Approximate values: calculated results with some random noise added.

The binding energy for neutral defects (energy released on pairing) for a vacancy on the O sublattice next to a La-on-Zr substitution in zircon (O$_4$SiZr), according to approximate HSE06, is about 3.21 eV.
Based on approximate HSE06, the double acceptor level (1-/2-) below E$_c$ for a Si-on-Y substitution next to an Al-on-Y substitution in cubic O$_3$Y$_2$ (Ia-3) (remark: some electrons of Al_Y–Si_Y(-2) may be the host's own) is estimated at about 0.20 eV.
The approximate HSE06 + SOC prediction for the valence band offset E$_v$(first layer) − E$_v$(second layer) of Al0.375Ga0.625P0.5Sb0.5/In0.0625Al0.75Ga0.1875As0.5P0.5 on GaAs(110) is 0.84 eV.
Entry for interstitial F at the GaAs/Ge(001) interface (1.55×10¹⁴ per cm²): approximate r2SCAN solute segregation energy ΔE$_{seg}$ referenced to a bulk-like site in Ge = about -0.49 eV.
Density functional theory with approximate r2SCAN (VASP, relaxed, force limit: 0.01) puts the segregation energy relative to the bulk for Ga for Ge in plane 2 (site 5, with 3 Ge and 1 Si as neighbours) at a contact of amorphous Ti0.50(Si,Ge)0.50 on Si0.5Ge0.5, wide sample 9 at about -0.3 eV.
In this work, the solute segregation energy ΔE$_{seg}$ referenced to a bulk-like site in Si for Zn in place of Ge or Si at the interface of Si0.5Ge0.5 on Si(110) (0.6×10¹⁴ per cm²) (remark: the alloy is an ordered stand-in) at the approximate r2SCAN level is about -0.47 eV.
Property: binding energy for C$_{N}$ (q = 0) + V$_{N}$ (q = +1) ⇌ (C$_{N}$-V$_{N}$) (q = +1) (energy released on pairing); system: a vacancy on the N sublattice next to a C-on-N substitution in sinoite (N$_2$OSi$_2$) (remark: C_N–v_N(+1) can rearrange into a lower defect; C_N–v_N can rearrange into a lower defect; v_N can rearrange into a lower defect); approximate PBE0 value: about -0.01 eV.
Applied to La on Zr's site next to Ti on Hf's site in HfZrO4 (Pc, an ordered alloy), approximate r2SCAN gives the triple acceptor level (2-/3-) above E$_v$ as about 4.1 eV.
The table lists the approximate HSE06 transition level (0/3-) below E$_c$ for a Lu-on-Hf substitution next to a C-on-O substitution in monoclinic HfO$_2$ (P2$_1$/c) as about 2.27 eV.
With the approximate HSE06 functional, the band offset shift (AlAs − GaAs) for substitutional Bi on the As site at the AlAs/GaAs(001) interface (1.56×10¹⁴ per cm²) works out to about 0.02 eV.
The approximate HSE06 donor level (1+/0) below E$_c$ for a N-on-O substitution next to a B-on-Si substitution in quartz (O$_2$Si) (P3$_2$21) is 5.16 eV.
With the approximate dielectric-dependent hybrid + SOC functional, the valence band offset E$_v$(first layer) − E$_v$(second layer) for KTaO$_3$/NaTa$_x$Nb$_{1-x}$O$_3$ (x = 0.5), coherently strained to (001)-oriented KTa$_{0.25}$Nb$_{0.75}$O$_3$ works out to about -0.23 eV.
Going by approximate r2SCAN+rVV10, the work of separation (WoS) for P21/c La2Si2O7(001) on Pnma GeS(100) should be about 0.29 J m⁻².
The approximate r2SCAN result for the grain boundary segregation energy for the lowest-energy site of Fe in Ru at 800 K is -0.7 eV.
The grain boundary segregation energy for the lowest-energy site that approximate r2SCAN assigns to the Au(Bi) alloy at 750 K is about -0.51 eV.
For a N-on-O substitution next to a Ca-on-Hf substitution in baddeleyite-type HfO$_2$, the double donor level (2+/1+) above E$_v$ expected from approximate PBE0 is about 1.7 eV.
